Estimated by a model fitted to DFT

* cubic PdCu₃ (100)/monoclinic HfSe₃ (001) junction: ML-predicted r²SCAN+rVV10 (remark: this method failed a lab check: work of separation) work of separation 1.47 J/m2
* hexagonal Ti (101̄0)/cubic CoGa (110) junction: ML-predicted r²SCAN+rVV10 work of separation 4.35 J/m2
* Cu (001)/ZrSi (210) (FeB type) stack: ML-predicted r²SCAN+rVV10 (remark: this method has passed no lab check, and failed one on pairs that react) work of separation 3.04 J/m2
* cubic NiO (100)/tetragonal CdGeAs₂ (100) junction: ML-predicted r²SCAN+rVV10 work of separation 0.91 J/m2
* orthorhombic CaNb₂O₆ (010)/monoclinic YTaO₄ (001) junction: ML-predicted r²SCAN+rVV10 work of separation 2.29 J/m2
* cubic ZrW₂ (100)/tetragonal WSi₂ (110) junction: ML-predicted r²SCAN+rVV10 work of separation 4.35 J/m2
* cubic V (110)/cubic Cu₃VS₄ (110) junction: ML-predicted r²SCAN+rVV10 (remark: this method failed a lab check: work of separation) work of separation 3.26 J/m2
* hexagonal NbSe₂ (0001)/hexagonal Ta₃AlC₂ (0001) junction: ML-predicted r²SCAN+rVV10 work of separation 2.37 J/m2
* cubic AuZn (110)/tetragonal SrGa₄ (112) junction: ML-predicted r²SCAN+rVV10 work of separation 1.73 J/m2
* hexagonal MnBi (101̄0)/tetragonal InGaSb₂ (001) [zincblende (100)] junction: ML-predicted r²SCAN+rVV10 (remark: this method failed a lab check: work of separation) work of separation 0.83 J/m2
* orthorhombic TaB (010)/monoclinic Y₂Si₂O₇ (010) junction: ML-predicted r²SCAN+rVV10 (remark: this method failed a lab check: work of separation) work of separation 2.16 J/m2
* cubic V₃Si (100)/cubic ErSb (100) junction: ML-predicted r²SCAN+rVV10 work of separation 2.13 J/m2